Estimated by a model fitted to DFT

## Fm3̄m TiC(100) covered by Pbcn W₂C(101)
estimated r2SCAN+rVV10 results
work per unit area to separate the interface into two free surfaces: 4.17 J/m2

## Ce(001) on OsO2(101) (rutile structure)
estimated r2SCAN+rVV10 results
remark: this method has passed no lab check, and failed one on pairs that react
reversible work per unit area to separate the interface into two free surfaces: 4.98 J/m2

## C2/c GdNbO₄(110) covered by Fm3̄m LaSb(100)
estimated r2SCAN+rVV10 results
remark: this method failed a lab check: work of separation
work per unit area to separate the interface into two free surfaces: 0.93 J/m2

## P6/mmm ThNi2(0001) on Fmmm Cs2P3(111)
estimated r2SCAN+rVV10 results
remark: this method failed a lab check: work of separation
work per unit area to separate the interface into two free surfaces: 1.1 J/m2

## Pca2₁ ZrO₂(100) covered by Cmcm Ca₃VN₃(100)
estimated r2SCAN+rVV10 results
work per unit area to separate the interface into two free surfaces: 1.4 J/m2

## Cmcm YGe₃(001) covered by I4₁md NbAs(001)
estimated r2SCAN+rVV10 results
work per unit area to separate the interface into two free surfaces: 3.32 J/m2

## Pm3̄m LuMg(111) covered by Fm3̄m TaN(100)
estimated r2SCAN+rVV10 results
work per unit area to separate the interface into two free surfaces: 2.47 J/m2

## P6̄m2 GaSe(0001) covered by Pm3̄m Ti₃InN(111)
estimated r2SCAN+rVV10 results
remark: this method failed a lab check: work of separation
work per unit area to separate the interface into two free surfaces: 1.07 J/m2

## Cu3Au(111) on HfO2(001) (baddeleyite structure)
estimated r2SCAN+rVV10 results
remark: this method failed a lab check: a work of adhesion's change between two substrates
reversible work per unit area to separate the interface into two free surfaces: 0.91 J/m2

## I4̄ ZnIn₂Te₄(100) covered by P4̄m2 InGaAs₂(100) [zincblende (110)]
estimated r2SCAN+rVV10 results
work per unit area to separate the interface into two free surfaces: 0.52 J/m2

## I4̄ Zr₃Te(110) covered by Im3̄m Mo(110)
estimated r2SCAN+rVV10 results
work per unit area to separate the interface into two free surfaces: 4.16 J/m2

## I4/mcm CoSn₂(110) covered by P6̄m2 WC(101̄0)
estimated r2SCAN+rVV10 results
work per unit area to separate the interface into two free surfaces: 2.48 J/m2

## Fd3̄m Si(100) covered by Cmcm CrB(010)
estimated r2SCAN+rVV10 results
remark: this method failed a lab check: work of separation
work per unit area to separate the interface into two free surfaces: 3.68 J/m2

## Pm-3m TmMg(100) on Fd-3m LuIr2(111)
estimated r2SCAN+rVV10 results
work per unit area to separate the interface into two free surfaces: 4.12 J/m2

## Pnma LaYO₃(001) covered by I4̄2m Cu₂HgSiTe₄(110)
estimated r2SCAN+rVV10 results
work per unit area to separate the interface into two free surfaces: 0.92 J/m2

## Rh(111) on N-ended Ti3AlN(111) (antiperovskite structure)
estimated r2SCAN+rVV10 results
remark: this method has passed no lab check, and failed one on pairs that react
reversible work per unit area to separate the interface into two free surfaces: 4.45 J/m2